Predictions of a model fitted to DFT for possibly hypothetical materials (not simulated directly)

ML-r2SCAN shifted to the HSE06 gap run on rhombohedral NaBa₂LaTi₄O₁₂ in R3̄c, No. 167 finished: ideal PCE at 0.5 μm absorber thickness (direct transitions only) = 0.7 %
ML-r2SCAN meta-GGA run on hexagonal Sc₃PdGa₃Si₂ in P6̄2m, No. 189 finished: absorptive part of the interband relative permittivity at 3 eV = 19.6